A fitted model's guesses for known or invented materials:

Calculations on V4CrMn3(101) (P4/mmm, No. 123) with ML-DFT (r2SCAN) yield a workfunction of 3.81 eV. Calculations on Ta2Pt3(012) (P-1, No. 2) with ML-DFT (r2SCAN) yield a workfunction of 4.80 eV. Calculations on Dy5Si3Ni(001) (C2/m, No. 12) with ML-DFT (r2SCAN) yield a workfunction of 2.97 eV. With ML-DFT (r2SCAN), we obtain for the (001) surface of Ta4O5 (P42/nmc) a workfunction of 3.92 eV. Calculations on Sn2RuPt(110) (Fm-3m, No. 225) with ML-DFT (PBEsol) yield a workfunction of 4.64 eV. Calculations on ThFeAl4(001) (Pmma, No. 51) with ML-DFT (r2SCAN) yield a workfunction of 3.41 eV. Calculations on body-centered cubic platinum(100) with ML-DFT (PBEsol) yield a workfunction of 5.72 eV. Calculations on La2YAu2(101) (P4/mbm, No. 127) with ML-DFT (r2SCAN) yield a workfunction of 2.94 eV.